Surrogate-model predictions.

Formula, Symmetry, Case, Functional, Remark, Result
monoclinic CsFr₂TlCl₄, P2/m, -, ML-r²SCAN+rVV10, -, electron band mass 0.63 m0
two-layer LiO₂S₄ slab, -, -, ML-r²SCAN+rVV10, this method failed a lab check, interfacial work of separation 0.238 J/m^2
trigonal V₅W₄, P3̄m1, -, ML-r²SCAN, -, bulk modulus B0 246 GPa
La(001) in contact with ZnO(112̄0), -, -, ML-r²SCAN+rVV10 with HSE06 band edges, -, barrier height ΦBn -0.28 eV
tetragonal Zn₂GeSiP₄, I4̄, "substitutional iron impurity at the zinc site (FeZn), optimal growth conditions for forming the defect", ML-r²SCAN with HSE06 band edges, further charges may be stable, formation energy ΔEf with the Fermi level at the center of the bandgap 1.09 eV
P6₃/mcm Sc₅Si₃(101̄0) on P6₃/mmc MoTe₂(0001), -, -, ML-r²SCAN+rVV10, this method failed a lab check, separation work 1.16 J/m^2
hexagonal TiIr₂, P6₃/mmc, (101̄2)-oriented surface, "ML-BEEF-vdW, on RPBE's structures", -, energy of adsorption Ead of oxygen at the BEEF-vdW level -1.40 eV
tetragonal Mn₂CoCu₂Sn₈Ru₂, I4/mcm, -, ML-r²SCAN, -, estimated VBM–CBM gap 0.00 eV